ML-r2SCAN+rVV10 gives amorphous 45.6HfO<sub>2</sub>–37.4SiO<sub>2</sub>–17P<sub>2</sub>O<sub>5</sub> (mol%) (remark: a learned potential made the glass) a ΔE<sub>f</sub> of -3.07 eV/atom.
ML-r²SCAN gives the interchange of one C atom and one Y atom in rhombohedral YC<sub>3</sub> in R-3m, #166 (charge: 0) an antisite pair formation energy (nearby sites) of 8.94 eV.
ML-r²SCAN gives tetragonal SrCThO<sub>5</sub> in P4<sub>2</sub>/ncm, #138 (at 300 K) an isotopically pure κ<sub>ph</sub> of 2.20 W/(m K).
ML-r2SCAN+rVV10 gives the NiS<sub>2</sub> bilayer (remark: this method failed a lab check) a reversible work of separation per unit interface area of 0.448 J/m^2.
ML-r²SCAN predicts that La3Cu2TeP6Pt8 in P-4m2 has a bulk modulus B of 147 GPa.
ML-HSE06 predicts that triclinic Li<sub>4</sub>CrBiO<sub>6</sub> in P1, #1 has an estimated band gap E<sub>g</sub> of 2.56 eV.
ML-PBEsol predicts that the (211) surface of Hf2Ga in I4/mcm has a work function of 4.24 eV.
ML-r2SCAN+rVV10 with HSE06 band edges predicts that the Mg<sub>2</sub>Si(111)/Y<sub>3</sub>TaO<sub>7</sub>(110) interface has a valence band discontinuity ΔE<sub>v</sub> (positive if higher in Mg<sub>2</sub>Si) of 4.09 eV.
ML-r2SCAN+rVV10 predicts that tetragonal AgZnBSe<sub>3</sub> in I-42d, #122 has a m<sub>h</sub> of 0.80 m_e.
ML-r2SCAN+rVV10 gives Tl(0001)/ZrSiO<sub>4</sub>(101) (remark: this method failed a lab check) an interfacial cleavage energy of 0.70 J/m^2.
ML-r2SCAN+rVV10 gives Sr₆IrBi₂ intermetallic in P-62m a bulk modulus B of 31.8 GPa.
ML-HSE06 predicts that a (331) slab of rubidium thorium iodide (Rb₂ThI₆) in Fm-3m (from the bulk band edges) has an ionization potential (IP) of 6.72 eV.
ML-r2SCAN+rVV10 gives amorphous Ti62Ta38 oxide (remark: a learned potential made the glass) a ΔE<sub>f</sub> of -3.18 eV/atom.
ML-r²SCAN predicts that monoclinic TiCuSn(3 3 -1) surface in C2/m, #12 has a specific surface energy of 1.25 J/m^2.
ML-r²SCAN gives a dilute Ti solute in Ag in Fm-3m a solution energy E<sub>sol</sub> (elemental solute reference) of 0.60 eV.
ML-r2SCAN and HSE06 gives monoclinic Gd<sub>3</sub>Al<sub>13</sub>O<sub>24</sub> in C2, #5 an ε<sub>s</sub> of 12.7.